Compound  Method  Remark  Static dielectric constant
glassy boron-phosphorus-nitrogen-hydrogen (57 at.% B, 14 at.% P, 14 at.% N and 15 at.% H, density 2.025 g/cm³)  ML-r²SCAN  a learned potential made the glass  10.3
amorphous Si68Al19Ca13 oxide  ML-r²SCAN  a learned potential made the glass  5.51
amorphous Al81Ga19 oxide  ML-r²SCAN  a learned potential made the glass  9.1
glassy SiC0.25N1.528 (density 2.861 g/cm³)  ML-r²SCAN  a learned potential made the glass  8.4
glassy (In0.5Al0.27Ga0.23)2O3  ML-r²SCAN  a learned potential made the glass  13.0
glassy antimony-tellurium-sulfur (37 at.% Sb, 45 at.% Te and 18 at.% S)  ML-r²SCAN  a learned potential made the glass  40.9
glassy gallium-antimony-selenium (39 at.% Ga, 19 at.% Sb and 42 at.% Se)  ML-r²SCAN  a learned potential made the glass  17.1
glassy gallium-selenium (56 at.% Ga and 44 at.% Se)  ML-r²SCAN  a learned potential made the glass  14.7
amorphous Mo74Fe26 oxynitride with 60% N  ML-r²SCAN  a learned potential made the glass  21.6
glassy Te-Al-W-O (cation ratio Te:Al:W = 68:21:11)  ML-r²SCAN  a learned potential made the glass  16.6
amorphous Ga52Al48 oxide  ML-r²SCAN  a learned potential made the glass  10.0
amorphous In57Fe23Zn20 oxide  ML-r²SCAN  a learned potential made the glass  15.6
glassy Hf-Si-Ta-O (cation ratio Hf:Si:Ta = 58:31:11)  ML-r²SCAN  a learned potential made the glass  12.4
glassy Al24.9Hf7W4.8O58.9N4.4  ML-r²SCAN  a learned potential made the glass  11.3
amorphous Ge24Se71S5  ML-r²SCAN  a learned potential made the glass  7.49
amorphous Ti45La37Hf18 oxide  ML-r²SCAN  a learned potential made the glass  24.3
amorphous Al79Ni21 oxide  ML-r²SCAN  a learned potential made the glass  9.2
glassy Zr-La-Ti-O (cation ratio Zr:La:Ti = 57:32:11)  ML-r²SCAN  a learned potential made the glass  24.3
glassy Zr-Si-Pb-O (cation ratio Zr:Si:Pb = 63:19:18)  ML-r²SCAN  a learned potential made the glass  18.7
amorphous Zn58W22Ge20 oxide  ML-r²SCAN  a learned potential made the glass  11.5
amorphous Si79Ba21 oxynitride with 26% N  ML-r²SCAN  a learned potential made the glass  7.9
amorphous Ge37Te44S19  ML-r²SCAN  a learned potential made the glass  20.1
glassy Al-doped SiO2 (11 cation % Al)  ML-r²SCAN  a learned potential made the glass  4.01
glassy WSe  ML-r²SCAN  a learned potential made the glass  15.4
glassy Zr-Ga-Y-O (cation ratio Zr:Ga:Y = 40:30:30)  ML-r²SCAN  a learned potential made the glass  18.6
glassy Al/Ta-doped HfO2 (10 cation % Al and 9 cation % Ta)  ML-r²SCAN  a learned potential made the glass  18.4
glassy Y/Ti-doped WO3 (13 cation % Y and 11 cation % Ti)  ML-r²SCAN  a learned potential made the glass  11.4
glassy germanium-arsenic-tellurium-selenium (27 at.% Ge, 5 at.% As, 49 at.% Te and 19 at.% Se)  ML-r²SCAN  a learned potential made the glass  19.4
amorphous Ti59B32Zr9 oxide  ML-r²SCAN  a learned potential made the glass  18.4
glassy IGZO (In:Zn:Ga = 76:17:7)  ML-r²SCAN  a learned potential made the glass  15.5
glassy silicon-selenium-sulfur (13 at.% Si, 73 at.% Se and 14 at.% S)  ML-r²SCAN  a learned potential made the glass  6.62
glassy germanium-antimony-tellurium-selenium (18 at.% Ge, 21 at.% Sb, 24 at.% Te and 37 at.% Se)  ML-r²SCAN  a learned potential made the glass  22.5